These calculated values have been blurred a little, so none is exact

Task: estimate the approximate HSE06 result for a nearest-neighbor Y_Zr–La_Zr pair in monoclinic zirconium oxide (remark: the host may rearrange around La_Zr–Y_Zr(+2); the host may rearrange around La_Zr–Y_Zr(+1)).
Answer: transition level ε(2+/+) measured from the VBM -0.12 eV